# A fitted model's guesses for known or invented materials

1. amorphous As43Ge17Te40: ML-r2SCAN+rVV10 (remark: a learned potential made the glass) formation energy per atom 0.09 eV/atom